These calculated values have been blurred a little, so none is exact

## monoclinic hafnium oxide [P21/c, No. 14], titanium substituting for hafnium next to a lithium interstitial
approximate HSE06 results
Eb (Ti_Hf (q = +1) + Li_i (q = +1) ⇌ (Ti_Hf–Li_i) (q = +2), positive means attraction): 0.54 eV

## α-alumina [R-3c, No. 167], zirconium substituting for aluminum
approximate HSE06 results
(+1/0) level's depth below the conduction band minimum: 1.98 eV

## monoclinic HZO (HfZrO4) [Pc, No. 7], tungsten substituting for hafnium next to an oxygen monovacancy, an ordered alloy
approximate HSE06 results
remark: some electrons of W_Hf–v_O(-3) may be the host's own
(-2/-3) level relative to the valence band maximum: 4.99 eV